Machine-learning estimates, not calculations

HfZrO4 (Pc), Sr on Hf's site next to interstitial O, an ordered alloy; surrogate HSE06; binding energy (positive if they attract) (Fermi level at mid-gap): 0.18 eV
theta-Al₂O₃, complex formed by tungsten replacing aluminum and a vacant aluminum site (WAl–VAl); ML-estimated HSE06 (remark: shallow levels aren't counted); transition level above valence band (-1/-2): 4.26 eV
zinc-blende AlAs (F-43m), Lu on Al's site next to Na on Al's site; ML-HSE06; binding energy (positive if they attract) (Fermi level at the valence band's top): 0.12 eV
α-quartz SiO2 (P3221), Mg on Si's site next to interstitial Cu; ML-estimated HSE06; binding energy (positive if they attract) (Fermi level at the conduction band's bottom): -0.39 eV
zinc-blende ZnTe, carbon interstitial migration, -2 charge state; ML-predicted HSE06; migration barrier: 0.9 eV
4H-SiC (P63mc), H on Si's site next to interstitial Cr; ML-estimated HSE06 (remark: shallow levels aren't counted); transition level below conduction band (0/-1): 1.35 eV
rutile SnO₂ (P4₂/mnm), complex formed by manganese replacing tin and a vacant tin site (MnSn–VSn); ML-predicted HSE06; binding energy (positive if they attract) (Mn_Sn(0) + v_Sn(-3) → Mn_Sn–v_Sn(-3)): 1.3 eV
diamond-cubic Ge (Fd3̄m), complex formed by bismuth at a substitutional site and nitrogen at a substitutional site (BiGe–NGe); ML-estimated HSE06; binding energy (positive if they attract) (Bi_Ge(+1) + N_Ge(-1) → Bi_Ge–N_Ge(0)): 1.32 eV